Estimated by a model fitted to DFT

ML-HSE06 predicts that an extra H atom between lattice sites and the Mn_Al substitutional defect side by side in rhombohedral perovskite LaAlO3 (remark: shallow levels aren't counted) has a +2/+1 level relative to the VBM of 1.48 eV. estimated HSE06 predicts that a nearest-neighbor pair of a Li_i interstitial and silicon on the oxygen site in monoclinic HfO2 (space group P21/c) (remark: shallow levels aren't counted) has a +7/+5 thermodynamic level (from VBM) of 1.77 eV.